Read every value below as a machine-learned estimate of what the stated method would give, not as a calculation or measurement. Some random noise has been added.

Property: relaxed work of separation (cost per unit area of detaching the film, with the impurity on the more favourable face); system: Os(0001) on ε-TaN-type TaN(10-11) with Cl at 5.4 atoms per nm² trapped beneath the film (remark: this method has passed no lab check, and failed one on pairs that react); ML-estimated r2SCAN+rVV10 value: 0.10 J/m2.
Note on an interface holding 13.6 atoms of Mn per square nanometre between Zr(0001) and Ti-ended aluminium diboride-type TiB2(0001) (remark: not checked against measurements): work of adhesion (energy per area to part the interface into relaxed surfaces, leaving the impurity where the energy is lower) with ML-estimated r2SCAN is 4.83 J/m2.
The predicted film-substrate work of separation (including relaxation, with the impurity remaining on the surface where it is more stable) for the Pd(001)/Al2O3(11-20) (corundum structure) boundary decorated with 5.6e14 atoms/cm² of C (remark: this method failed a lab check: a work of adhesion's change between two substrates), using ML-estimated r2SCAN+rVV10, is about 0.7 J/m2.
ML-estimated r2SCAN puts the relaxed adhesion energy (work per area to split the interface, minimized over which surface keeps the impurity) for a film of Tl(0001) on O-ended delafossite-type PtCoO2(0001) with 10.1 atoms/nm² of H at the interface (remark: not checked against measurements) at about 0.20 J/m2.
Property: relaxed work of separation (impurity left on the energetically preferred surface); system: the Rh(001)/polar orthorhombic hafnia-type HfO2(100) interface after the addition of 4.0 atoms/nm² of P (remark: not checked against measurements); ML-estimated r2SCAN value: 0.5 J/m2.
With the ML-estimated r2SCAN functional, the relaxed work of separation for Sn(100) in contact with ReB2(11-20) (rhenium diboride structure) across an interface containing 1.3e15 N atoms per square centimetre (remark: not checked against measurements) works out to 0.8 J/m².
The interfacial work of separation (both surfaces relaxed, impurity retained by the one that binds it more strongly) for the interface between Cd(0001) and rock salt-type CaO(110) containing 8.0 O atoms per square nanometre (remark: this method failed a lab check: a work of adhesion's change between two substrates), according to ML-estimated r2SCAN+rVV10, is 1.6 J/m².
For a system consisting of the interface between Pt(001) and Fe2P-type Pd2Si(11-21) containing 7.5 Cl atoms per square nanometre (remark: this method has passed no lab check, and failed one on pairs that react), the ML-estimated r2SCAN+rVV10 separation energy per unit area (after relaxation, impurity kept on the side that minimizes the energy) is 0.78 J/m2.
ML-estimated r2SCAN+rVV10 work of adhesion (energy per area to part the interface into relaxed surfaces, leaving the impurity where the energy is lower) for the Sn(100)-on-Ti-ended Mn5Si3-type Ti5Si3(0001) interface carrying 1.25 ML of Ti (remark: this method has passed no lab check, and failed one on pairs that react): 3.0 J/m².
ML-estimated r2SCAN+rVV10 | the Rh(001)/AlF3(10-10) (rhombohedral trifluoride structure) interface after the addition of a sheet density of 1.3e15 H atoms per cm² (remark: this method failed a lab check: a work of adhesion's change between two substrates) | relaxed work of adhesion | 0.5 J/m2
We consider orthorhombic perovskite-type LaScO3(010) covered first with Cl at a coverage of 1.43 ML and then with Bi(0001) (remark: this method failed a lab check: a work of adhesion's change between two substrates), for which the ML-estimated r2SCAN+rVV10 relaxed work of separation (cost per unit area of detaching the film, with the impurity on the more favourable face) is 1.68 J/m2.
Entry for the Pd(001)/TaN-ended TaN(10-11) (tungsten carbide structure) boundary decorated with Al at 5.6 atoms per nm² (remark: not checked against measurements): ML-estimated r2SCAN film-substrate work of separation (including relaxation, with the impurity remaining on the surface where it is more stable) = 2.67 J/m².
For a system consisting of Au(001) on β-YF3-type YF3(111) with 11.8 atoms of Cr per square nanometre trapped beneath the film (remark: this method failed a lab check: a work of adhesion's change between two substrates), the ML-estimated r2SCAN+rVV10 film-substrate work of separation (including relaxation, with the impurity remaining on the surface where it is more stable) is 0.8 J/m2.
Note on a layer of Bi(0001) on a substrate of Mo-ended SrMoO3(001) (cubic perovskite structure) with 10.9 P atoms per square nanometre sandwiched between them (remark: this method has passed no lab check, and failed one on pairs that react): relaxed work of separation (impurity left on the energetically preferred surface) with ML-estimated r2SCAN+rVV10 is 0.33 J/m2.
The entry for Bi(0001) in contact with W-ended W2B(001) (CuAl2 structure) across an interface containing a sheet density of 6.5e14 N atoms per cm² (remark: this method has passed no lab check, and failed one on pairs that react) records the ML-estimated r2SCAN+rVV10 relaxed work of separation as 1.0 J/m2.
The predicted relaxed film-substrate work of separation for a layer of Pd(001) on a substrate of SrMoO3(110) (cubic perovskite structure) with 12.4 S atoms per square nanometre sandwiched between them (remark: not checked against measurements), using ML-estimated r2SCAN, is about 1.7 J/m².
ML-estimated r2SCAN+rVV10 predicts the relaxed separation work for the Ag(001)/rutile-type SnO2(110) interface with H at 4.7 atoms per nm² (remark: this method failed a lab check: a work of adhesion's change between two substrates) to be 0.7 J/m2.
The ML-estimated r2SCAN+rVV10 work of adhesion (energy per area to part the interface into relaxed surfaces, leaving the impurity where the energy is lower) for an overlayer of Al(111) on TaB(111) (CrB structure) with 5.5 atoms/nm² of H at the buried interface (remark: this method has passed no lab check, and failed one on pairs that react) is 2.2 J/m².
